| Compound | Space group | System | Functional | Remark | Result |
|---|---|---|---|---|---|
| Y4Ge4O13F | P-4m2 | - | ML-DFT (r2SCAN) | - | enthalpy of formation -2.82 eV/atom |
| cubic Li3SbO3 | I-43m, no. 217 | Sb self-interstitial | ML-hybrid DFT (HSE06) | further charges may be stable | (0/-) defect level above the top of the valence band 2.84 eV |